melt-quenched amorphous W₅₃Al₂₀Ta₁₅Mo₁₂
functional: ML-r2SCAN
remark: a learned potential made the glass
formation energy: 0.22 eV/atom

largely disordered Pt₃Be/a-ZrO₂ interface, with 4.5 O/nm² at the interface
functional: ML-r2SCAN
remark: a learned potential made the glass
unrelaxed work of separation: 3.26 J/m²

Zr₂YAsP₂(121) surface (space group #82)
functional: ML-r2SCAN
surface energy: 1.21 J/m2

Ca₈N₄Sn (space group #216), at 300 K
functional: ML-r²SCAN+rVV10
isotopically pure lattice thermal conductivity: 2.56 W/(m K)

glassy Te₀.₄₁Mg₀.₃₆Y₀.₂₃O₁.₁₀₉N₀.₂₇₇
functional: an ML model of a learned potential
density: 4.56 g/cm³

CaGa2As2 (space group R-3m), Si on As's site
functional: ML-r²SCAN with HSE06 band edges
remark: further charges may be stable
transition level above valence band (0/-1): 0.00 eV

AgAu/a-HfSiO₄ interface
functional: ML-r2SCAN
remark: a learned potential made the glass; this method failed a lab check
effective work function: 4.49 eV

BaRu on amorphous Al2O3
functional: ML-r2SCAN
remark: a learned potential made the glass
unrelaxed work of separation: 1.80 J/m²